# Learned estimates of DFT results

Formula & Theory & Electron barrier [eV] \\
\hline
Pt(111) on LaGaO3(100) (orthorhombic perovskite structure) & ML-r²SCAN+rVV10 with HSE06 band edges & 2.72 \\
AlF₃(11−20) with a Ga(010) overlayer & ML-r²SCAN+rVV10 with HSE06 band edges & 2.17 \\
LaPO₄(010) with a Ca(111) overlayer & ML-r²SCAN+rVV10 with HSE06 band edges & 1.97 \\
Cu(111) on LiF(001) (rock salt structure) & ML-r²SCAN+rVV10 with HSE06 band edges & 6.43 \\
Ba(110) on CeO2(111) (fluorite structure) & ML-r²SCAN+rVV10 with HSE06 band edges & 0.65 \\
KCl(110) with an Au(001) overlayer & ML-r²SCAN+rVV10 with HSE06 band edges & 3.36 \\
Li₂SiO₃(100) with a Pt(111) overlayer & ML-r²SCAN+rVV10 with HSE06 band edges & 4.50 \\
Ta₂O₅(111) with a K(110) overlayer & ML-r²SCAN+rVV10 with HSE06 band edges & 0.35 \\
Hf-terminated SrHfO₃(010) with a Bi(0001) overlayer & ML-r²SCAN+rVV10 with HSE06 band edges & 3.12 \\
Ag(001) on CuAlO2(01−12) (delafossite structure) & ML-r²SCAN+rVV10 with HSE06 band edges & 1.45 \\
Si₂N₂O(110) with a Ru(0001) overlayer & ML-r²SCAN+rVV10 with HSE06 band edges & 4.23 \\
TiN(001) on Si2N2O(110) (sinoite structure) & ML-r²SCAN+rVV10 with HSE06 band edges & 3.67 \\
TiO2-terminated BaTiO₃(001) with a Rh(001) overlayer & ML-r²SCAN+rVV10 with HSE06 band edges & 0.39 \\
Li₃PO₄(110) with a CuPd(110) overlayer & ML-r²SCAN+rVV10 with HSE06 band edges & 4.96 \\
AlF₃(10−10) with a K(110) overlayer & ML-r²SCAN+rVV10 with HSE06 band edges & 1.66 \\
Au(001) on GeO2(100) (rutile structure) & ML-r²SCAN+rVV10 with HSE06 band edges & -0.17 \\